Estimates from a network trained on simulations for real and hypothetical materials (not first-principles results).

Formula & Symmetry & Functional & Remark & Highest zone-center phonon frequency [cm⁻¹] \\
\hline
Cu3YS3 & R-3, #148 & ML-r2SCAN & without LO-TO splitting & 324 \\
AlInMnSe4 & I-4, #82 & ML-r2SCAN & without LO-TO splitting & 356 \\